formula	symmetry	case	theory	remark	result
CaCoSn2V3P6O24	P1	-	ML-HSE06	-	predicted band gap 1.85 eV
Cs2HgO2(101)/ZrS3(001)	-	-	ML-r²SCAN+rVV10 with HSE06 band edges	-	valence offset (film less substrate) 1.13 eV
Ru2CoTaB	P4/mmm	Ru vacancy migration, path: the easiest	ML-r²SCAN on a learned potential's paths	-	migration barrier 3.27 eV
PbTixGe1−xO3 (x = 0.25)/KNbO3 grown on NdGaO3(001)	-	-	an ML model of a dielectric-dependent hybrid+SOC	this method failed a lab check	hole barrier from the first layer into the second 0.92 eV
Sr3POSe3	Cm	Sr vacancy, at the chemical potential limit most favorable to the defect	ML-r²SCAN with HSE06 band edges	further charges may be stable	formation energy with Fermi level in mid gap 1.58 eV
zirconium	P6_3/mmc	isolated Ga impurity	ML-r2SCAN	-	heat of solution from its element -0.88 eV
amorphous HfO2-doped SnO2 (5 mol% HfO2)	-	-	ML-r²SCAN+rVV10	a learned potential made the glass	Young's modulus 129 GPa
BaSnO3/KTaO3 on SrTiO3(001)	-	-	an ML model of a dielectric-dependent hybrid+SOC	this method failed a lab check	hole barrier from the first layer into the second -0.20 eV
Cu(001) coating on TiSi(001)	-	-	ML-r²SCAN+rVV10	this method failed a lab check	work of separation 3.08 J/m²
AlxGa1−xSb (x = 0.9375)/AlSb grown on InAs(110)	-	-	ML-HSE06+SOC	this method failed a lab check	electron barrier from the first layer into the second -0.01 eV
amorphous Ti0.8Ge0.2O1.8 on GaN	-	-	ML-r²SCAN with hybrid band edges	a learned potential made the glass; this method failed a lab check	electron barrier 0.88 eV
Y6Sb3PS6	Amm2	-	ML-r²SCAN+rVV10	-	plasma frequency 3.92 eV
Re(0001) coating on ThO2(111)	-	-	ML-r²SCAN+rVV10 with HSE06 band edges	-	electron barrier 2.26 eV
Ag(110)/MnO2(100) Schottky contact	-	-	ML-r²SCAN+rVV10 with HSE06 band edges	this method failed a lab check	electron barrier 0.38 eV
Al2Fe3Ag3O3F12	R32	-	ML-r2SCAN	-	bulk modulus 90 GPa
BiCs3O3	P2_13	-	ML-HSE06	-	predicted band gap 4.20 eV